Machine-learning estimates, not calculations

| Formula | Method | Remark | W$_{sep}$ [J/m^2] |
|---|---|---|---|
| film of monoclinic MoO$_{2}$ (10-1) on orthorhombic Ir$_{3}$Si$_{4}$ (100) | estimated r²SCAN+rVV10 | - | 2.13 |
| film of rhombohedral Zr$_{3}$O (10-11) on L12 HfIr$_{3}$ (100) | estimated r²SCAN+rVV10 | - | 5.56 |
| film of Bi (0001) on HfO$_{2}$ (101) (tetragonal zirconia structure) | estimated r²SCAN+rVV10 | this method failed a lab check: a work of adhesion's change between two substrates | 0.34 |
| film of bcc Mo (110) on c-BN (100) | estimated r²SCAN+rVV10 | this method failed a lab check: work of separation | 3.86 |
| film of tetragonal Co$_{2}$B (211) on rhombohedral Ti$_{5}$Al$_{2}$C$_{3}$ (0001) | estimated r²SCAN+rVV10 | - | 5.27 |
| film of hexagonal Hf (10-11) on zinc-blende AlSb (100) | estimated r²SCAN+rVV10 | this method failed a lab check: work of separation | 2.51 |
| film of CuZn (110) on MoC (10−11) (tungsten carbide type) | estimated r²SCAN+rVV10 | this method has passed no lab check, and failed one on pairs that react | 2.88 |
| Fd-3m MgCu2(111) on P-3m1 La2O2S(0001) | estimated r²SCAN+rVV10 | this method failed a lab check: work of separation | 1.06 |
| film of orthorhombic Fe$_{3}$C (010) on tetragonal YPO$_{4}$ (110) | estimated r²SCAN+rVV10 | this method failed a lab check: work of separation | 0.91 |
| film of hexagonal Ti (10-11) on tetragonal Nb$_{5}$Ge$_{3}$ (110) | estimated r²SCAN+rVV10 | - | 4.41 |
| film of bcc Mo (110) on cubic NaCl (100) | estimated r²SCAN+rVV10 | this method failed a lab check: work of separation | 0.43 |
| film of Sc (0001) on B-terminated ScB$_{2}$ (11−21) (aluminium diboride type) | estimated r²SCAN+rVV10 | this method has passed no lab check, and failed one on pairs that react | 4.67 |
| P63/mmc Pm(0001) on R-3c Cr2O3(0001) | estimated r²SCAN+rVV10 | this method failed a lab check: work of separation | 2.87 |
| film of fcc Al (110) on β-BaCu$_{4}$S$_{3}$ (011) | estimated r²SCAN+rVV10 | this method failed a lab check: work of separation | 1.31 |
| Pmmn Cu3Sn(021) on P6/mmm MgB2(0001) | estimated r²SCAN+rVV10 | - | 2.86 |
| film of orthorhombic Ti$_{9}$Se$_{2}$ (010) on fcc Ni (100) | estimated r²SCAN+rVV10 | - | 3.89 |
| film of orthorhombic V$_{3}$B$_{4}$ (001) on cubic TmMg (100) | estimated r²SCAN+rVV10 | - | 3.21 |
| Fm-3m NdTe(100) on I4/mmm Ca4Sb2O(001) | estimated r²SCAN+rVV10 | this method failed a lab check: work of separation | 1.08 |
| film of Al (001) on SnO2-terminated BaSnO$_{3}$ (001) (cubic perovskite type) | estimated r²SCAN+rVV10 | this method failed a lab check: a work of adhesion's change between two substrates | 1.95 |
| film of bcc Nb (110) on cubic ScF$_{3}$ (110) | estimated r²SCAN+rVV10 | this method failed a lab check: work of separation | 0.84 |
| film of TiN (001) on ZrSi (210) (FeB type) | estimated r²SCAN+rVV10 | this method has passed no lab check, and failed one on pairs that react | 1.72 |
| film of fcc Cu (111) on hexagonal ScB$_{2}$ (11-20) | estimated r²SCAN+rVV10 | - | 3.51 |
| film of cubic ZrIr$_{3}$ (111) on rhombohedral CaCO$_{3}$ (10-14) | estimated r²SCAN+rVV10 | this method failed a lab check: work of separation | 1.06 |
| film of monoclinic CuAl (001) on cubic LiBr (100) | estimated r²SCAN+rVV10 | this method failed a lab check: work of separation | 0.53 |